According to ML-r2SCAN+U, CoPaF6 (space group P312) (remark: without LO-TO splitting) has a maximum zone-center phonon frequency (no LO-TO splitting) of 544 cm-1. According to ML-r²SCAN, a (10-12) slab of YTa2ScN4 (space group #194) has a work function of 3.36 eV. According to ML-r²SCAN, KBSe2 (space group #12) (remark: without LO-TO splitting) has a maximum zone-center phonon frequency (no LO-TO splitting) of 853 cm-1. According to ML-r²SCAN, Na2Ni(CO3)2 (space group P21/c) (at 300 K) has a lattice thermal conductivity without isotope scattering of 2.41 W/m·K. According to an ML model of the study of adsorption in HSE06+D4 (starting from r2SCAN's structures), the (001) surface of BaCuGa2 (space group Cmcm) has an OH adsorption energy (HSE06+D4) of -1.59 eV. At the ML-r2SCAN with HSE06 band edges level, Ti at the Al position in Cu3AlO6 (space group #146) (remark: further charges may be stable) shows a charge-state transition level (0/−) referenced to the VBM of 1.87 eV. At the ML-r2SCAN+rVV10 with HSE06 band edges level, the CaO(100) [Fm-3m]/LiVS2(0001) [P63/mmc] heterointerface shows a barrier height for holes going from CaO to LiVS2 of -1.95 eV. According to ML-r2SCAN+rVV10 with HSE06 band edges, Ca on Al's site in Al2HfSe5 (space group P63mc) (remark: further charges may be stable) has a charge-state transition level (+/0) referenced to the VBM of 0.12 eV. According to ML-r²SCAN, HfPt on amorphous ZrO2 with 4.5 O/nm² between them (remark: a learned potential made the glass) has a W_sep (unrelaxed) of 4.48 J/m^2. According to ML-r²SCAN, Ba2Cu3AuSn4 (space group #115) has a ΔE_f of -0.43 eV atom⁻¹. At the ML-r2SCAN+rVV10 level, Ge18H20N2Se2 (space group #2) shows a conduction-band effective mass of 0.61 m_e. According to ML-r²SCAN, an Os3Sc electrode on amorphous Al2O3 (remark: a learned potential made the glass; this method failed a lab check) has an effective work function of 3.85 eV. At the ML-r²SCAN level, HfZr3Sc4Fe8 (space group Amm2) shows a modulus of rigidity (G) of 41.8 GPa. According to ML-r2SCAN+rVV10 with HSE06 band edges, Fm-3m ThP(100) on R-3m BaTiF6(11-20) (remark: this method failed a lab check) has a Schottky barrier to the conduction band of 0.51 eV. At the ML-r²SCAN level, amorphous Zr44Nb30Sc26 oxide (remark: a learned potential made the glass) shows a static k value of 23.4. According to ML-r²SCAN, CdHgPdPt4S7 (space group Cm) has an effective mass of a hole (m*_h) of 1.05 m_e. According to ML-r²SCAN, Y4GeNPt2 (space group #10) has a plasma frequency of 3.13 eV. According to ML-r²SCAN, ScZrNi2Si2 (space group #187) has a bulk modulus B_0 of 146 GPa. According to ML-r2SCAN+rVV10, Ca7Mg7Sn7Te2As15 (space group P21/m) has a ΔE_f of -0.82 eV atom⁻¹. At the ML-HSE06 with spin-orbit coupling level, CsZn3I7 (space group #156) shows a predicted E_g of 3.03 eV. At the ML-r²SCAN level, the (112) surface of MgScSi2 (space group Cmcm) shows a work function of 4.07 eV. At the ML-HSE06 level, a (010) slab of BaPdSc2O6 (space group #14) (from the bulk band edges) shows a VBM depth below vacuum of 6.13 eV. According to ML-r²SCAN, Zr7TiSi14Ge2O48 (space group #8) has a conduction-band effective mass of 27.3 m_e. According to ML-DD-RSH-CAM, a S monovacancy in CuMg2AlS4 (space group #121) (remark: further charges may be stable) has a charge-state transition level (0/−) referenced to the VBM of 4.09 eV.